BaAl2Si2O8 (P1) / ML-HSE06 / estimated VBM–CBM gap 6.52 eV
Cu1 O6 Si2 Tl2 (P2₁/c) / ML-r²SCAN / electron effective mass 15.8 mₑ
film of tetragonal Fe₂B (101) on fluorite-type HgF₂ (111) / ML-r2SCAN+rVV10 with HSE06 band edges (remark: this method failed a lab check) / Schottky barrier height for electrons -0.13 eV
Al3 In3 Na3 O44 Pt1 Re9 (R3̄m) / ML-r²SCAN / effective mass of a hole (m*_h) 10.6 mₑ
ScIr/ZnSe (110) / ML-r²SCAN / interfacial energy per unit area (γ_int) 0.22 J m⁻²
TiFe/GaN (0001) / ML-r2SCAN with HSE06 band edges (remark: this method failed a lab check) / Schottky barrier height for electrons 0.38 eV
GaAs0.6875Sb0.3125/In0.0625Al0.9375As on InAs(001) / ML-HSE06 + spin-orbit coupling (remark: this method failed a lab check) / barrier height for holes going from GaAs₀.₆₈₇₅Sb₀.₃₁₂₅ to In₀.₀₆₂₅Al₀.₉₃₇₅As 0.65 eV
K2Mo2O7 (Imma), (110) surface / ML-r²SCAN / surface energy 0.25 J m⁻²
Rh₂Sn/InGaAs₂ (001) / ML-r²SCAN / interfacial energy per unit area (γ_int) 0.61 J m⁻²
ordered Mg₀.₂Cd₀.₈Se (0001) surface (P3m1) / ML-r2SCAN+rVV10 / E_vac − E_VBM 5.97 eV
amorphous SiO₂–HfO₂ dielectric stack incorporating a layer of Sn–Ba–O with cation fractions of 75% Sn and 25% Ba / ML-r²SCAN (remark: a learned potential made the glass; this method failed a lab check; the HfO2 is largely crystalline) / threshold voltage shift ΔV_th -0.442 V
platinum (Pt) (P6₃/mmc), dilute Zn impurity / ML-r²SCAN / ΔH_sol (elemental solute reference) -1.47 eV
film of fcc Ni (100) on rock-salt MgO (100) / ML-r2SCAN+rVV10 with HSE06 band edges (remark: this method failed a lab check) / Schottky barrier height for electrons 3.22 eV
Mn1 Sn1 Zn4 (101̄2) surface (P6₃mc) / ML-r²SCAN / surface energy 0.78 J m⁻²
Al1 Rh1 Ti2 (210) surface (P4/mmm) / ML-r²SCAN / work function Φ 4.01 eV
Os (0001) in contact with C-terminated Ti₃AlC (001) (antiperovskite type) / ML-r2SCAN+rVV10 (remark: this method failed a lab check) / ideal work of separation (W_sep) 4.67 J m⁻²